# Values estimated by a neural network for known or invented materials

We ran ML-r²SCAN+rVV10, averaged at 300 K on Ho2(SO4)3 (P2/c) and found that its mean hole mass is 11.9 mₑ.